Estimated by a model fitted to DFT

Calculations on a Cu–As defect pair (CuHf–AsHf) in baddeleyite-type HfO<sub>2</sub> with ML-estimated HSE06 yield a binding energy E<sub>b</sub> (energy cost of separating the pair) for As<sub>Hf</sub>[3-] + Cu<sub>Hf</sub>[3-] → (As<sub>Hf</sub>-Cu<sub>Hf</sub>)[6-] of -1.08 eV. Calculations on a N–Ca defect pair (NC–CaSi) in 3C-SiC in F-43m with ML-HSE06 yield a binding energy E<sub>b</sub> (energy cost of separating the pair) for neutral defects of 3.26 eV.